ML-r2SCAN gives non-crystalline Al2O3-SiO2-SrO (molar ratio 25.8:40.3:34) (remark: a learned potential made the glass) a formation energy of -3.16 eV/atom. ML-r2SCAN gives non-crystalline Ta2O5-Y2O3-SiO2 (molar ratio 37:31.1:31.9) (remark: a learned potential made the glass) a formation energy of -3.25 eV/atom. ML-r2SCAN+D3 predicts that non-crystalline S63Si21As16 (remark: a learned potential made the glass) has a formation energy of -0.42 eV/atom. ML-r2SCAN+D3 gives non-crystalline Te48Ge40As12 (remark: a learned potential made the glass) a formation energy of 0.08 eV/atom. ML-r2SCAN+D3 gives non-crystalline Se57Ge34As9 (remark: a learned potential made the glass) a formation energy of -0.14 eV/atom. ML-r2SCAN predicts that amorphous Y50Si34Al16 oxide (remark: a learned potential made the glass) has a formation energy of -3.41 eV/atom. ML-r2SCAN gives non-crystalline SiO2-Al2O3 (molar ratio 77.3:22.7) (remark: a learned potential made the glass) a formation energy of -2.96 eV/atom. ML-r2SCAN predicts that non-crystalline Al2O3-Y2O3-SiO2 (molar ratio 55.6:15.4:29.1) (remark: a learned potential made the glass) has a formation energy of -3.22 eV/atom. ML-r2SCAN gives non-crystalline Ta0.46Ga0.43La0.11O1.71N0.17 (remark: a learned potential made the glass) a formation energy of -2.63 eV/atom. ML-r2SCAN predicts that non-crystalline MgO-Ta2O5-SiO2 (molar ratio 56.3:14.9:28.7) (remark: a learned potential made the glass) has a formation energy of -2.95 eV/atom. ML-r2SCAN predicts that non-crystalline SiO2-Al2O3-Y2O3 (molar ratio 63:30.8:6.2) (remark: a learned potential made the glass) has a formation energy of -3.08 eV/atom. ML-r2SCAN+D3 gives non-crystalline Si32Te28Sb19Ge13Se8 (remark: a learned potential made the glass) a formation energy of 0.03 eV/atom. ML-r2SCAN predicts that non-crystalline Si0.94La0.06O1.56N0.27 (remark: a learned potential made the glass) has a formation energy of -2.62 eV/atom. ML-r2SCAN gives amorphous Si57La19Al16Y8 oxide (remark: a learned potential made the glass) a formation energy of -3.19 eV/atom. ML-r2SCAN gives amorphous Si66La27Ti7 oxide (remark: a learned potential made the glass) a formation energy of -3.16 eV/atom. ML-r2SCAN predicts that non-crystalline Mg0.52Y0.48O0.62N0.41 (remark: a learned potential made the glass) has a formation energy of -2.24 eV/atom.